According to ML-r2SCAN+rVV10 with HSE06 band edges, Pd(001)/ZrO2-terminated cubic perovskite-structured BaZrO3(001) has a barrier height Φ_Bn of 2.29 eV.
At the ML-r2SCAN+rVV10 with HSE06 band edges level, Pt(001) on GeO2(0001) (quartz structure) shows a barrier height Φ_Bn of 1.02 eV.
According to ML-r2SCAN+rVV10 with HSE06 band edges, Fe(110) on BP(110) (zinc blende structure) has a barrier height Φ_Bn of 1.19 eV.
According to ML-r2SCAN+rVV10 with HSE06 band edges, Pb(111)/C(110) (diamond type) has a barrier height Φ_Bn of 4.11 eV.
According to ML-r2SCAN+rVV10 with HSE06 band edges, Al3Sc(111)/B-type pentoxide-structured Ta2O5(110) has a barrier height Φ_Bn of 0.98 eV.
At the ML-r2SCAN+rVV10 with HSE06 band edges level, W(110)/rutile-structured MgF2(100) shows a barrier height Φ_Bn of 2.86 eV.
According to ML-r2SCAN+rVV10 with HSE06 band edges, Au(111)/Si-terminated X1 oxyorthosilicate-structured La2SiO5(010) has a barrier height Φ_Bn of 3.15 eV.
At the ML-r2SCAN+rVV10 with HSE06 band edges level, Rh(001) on Sn-ended SrSnO3(010) (orthorhombic perovskite structure) shows a barrier height Φ_Bn of 1.30 eV.
According to ML-r2SCAN+rVV10 with HSE06 band edges, Tl(0001) on HfSiO4(100) (zircon structure) has a barrier height Φ_Bn of 2.10 eV.
According to ML-r2SCAN+rVV10 with HSE06 band edges, Cr(110)/Hf-terminated orthorhombic perovskite-structured SrHfO3(101) has a barrier height Φ_Bn of 2.03 eV.
At the ML-r2SCAN+rVV10 with HSE06 band edges level, Ni(001) on MgTiO3(0001) (ilmenite structure) shows a barrier height Φ_Bn of 1.66 eV.
According to ML-r2SCAN+rVV10 with HSE06 band edges, Cd(0001)/orthorhombic perovskite-structured LaInO3(001) has a barrier height Φ_Bn of 1.46 eV.
At the ML-r2SCAN+rVV10 with HSE06 band edges level, NiAl(110)/Hf-terminated orthorhombic perovskite-structured SrHfO3(101) shows a barrier height Φ_Bn of 2.50 eV.
At the ML-r2SCAN+rVV10 with HSE06 band edges level, Pd(111)/rock salt-structured LiF(001) shows a barrier height Φ_Bn of 6.60 eV.
According to ML-r2SCAN+rVV10 with HSE06 band edges, NiAl(110)/SiC(11−20) (4H type) has a barrier height Φ_Bn of 1.51 eV.
At the ML-r2SCAN+rVV10 with HSE06 band edges level, Ni(111)/Ga2O3(0001) (corundum type) shows a barrier height Φ_Bn of 1.94 eV.